Estimated by a model fitted to DFT

[surrogate r²SCAN+rVV10] P-421c Pd4Se(100) on P63/mmc Ru(10-10): work of interfacial separation = 4.13 J/m²
[surrogate r²SCAN+rVV10] Fd-3m Co3O4(110)/F-43m YPtSb(110): work of interfacial separation = 2.56 J/m²